# Values estimated by a neural network for real and hypothetical materials (not simulated directly)

Q: What does ML-r2SCAN+rVV10 give for P-3m1 SiTe2(0001)/P6/mmm SrPd5(0001) (remark: this method failed a lab check)?
A: The separation work is 2.2 J/m².

Q: What does ML-r2SCAN+rVV10 give for Fm-3m BaF2(110)/I-42d CuGaSe2(101) (remark: this method failed a lab check)?
A: The separation work is 0.4 J/m².

Q: What does ML-r2SCAN+rVV10 give for Fm-3m TaN(100)/Fm-3m Pt(111), lattice match 3 (remark: this method failed a lab check)?
A: The separation work is 4.1 J/m².

Task: estimate the ML-r2SCAN+rVV10 result for Fm-3m TiC(100)/I4/mmm Sr2TiO4(001) (remark: this method failed a lab check).
Answer: separation work 0.9 J/m²